Approximate values from a learned model.

Q: What does ML-r2SCAN+rVV10 give for the TaS2/1L WSe2 junction?
A: The Wad (unrelaxed) is 0.35 J/m2.

Q: What does ML-DD-RSH-CAM with spin-orbit coupling give for CaLu2O4 (Pnma)?
A: The predicted E_gap is 6.63 eV.

Q: What does ML-RPBE give for the Ti2CTe(0001) surface (P6_3/mmc)?
A: The RPBE-calculated hydrogen adsorption energy ΔE_H* is -0.81 eV.

Q: What does ML-r2SCAN+rVV10 give for bilayer In2Se5 (remark: this method failed a lab check)?
A: The W_sep is 0.317 J/m2.

Task: estimate the ML-HSE06 result for CsCd2AsTe (P4/mmm).
Answer: predicted E_gap 0.82 eV

Task: estimate the ML-r2SCAN with HSE06 band edges result for a gallium antisite on the titanium site in GaTiO3 (C2/m) (remark: further charges may be stable).
Answer: acceptor ionization energy (-1/0) 1.05 eV

Q: What does ML-r2SCAN with HSE06 band edges give for interstitial silicon in Mg2SiTe4 (Pnma) (in the growth that favours it most) (remark: further charges may be stable)?
A: The energy of defect formation with the Fermi level at the gap centre is 2.41 eV.

Q: What does an ML model of the study of a defect (r2SCAN, against HSE06's band edges) give for a nitrogen-for-sulfur substitution in Ag2BeSiSe2S2 (C2) (remark: further charges may be stable)?
A: The formation energy of the defect with the Fermi level at mid-gap, under growth conditions that favour it is 1.97 eV.

Task: estimate the ML-r2SCAN with HSE06's shift result for silicon-arsenic-selenium-sulfur glass (4 at.% Si, 35 at.% As, 36 at.% Se and 25 at.% S) (remark: a learned potential made the glass; this method failed a lab check).
Answer: predicted Tauc gap 1.77 eV

Q: What does ML-r2SCAN on a learned potential's paths give for migration of the oxygen vacancy in HfRu7O16 (Immm) (path: the easiest)?
A: The diffusion barrier is 1.40 eV.

Q: What does ML-r2SCAN+rVV10 give for Nb2SbGeS5 (I-42m)?
A: The B0 is 68 GPa.

Q: What does ML-r2SCAN with HSE06 band edges give for c-BN(110) covered by ZrAl3 (remark: this method failed a lab check)?
A: The n-type Schottky barrier is 2.66 eV.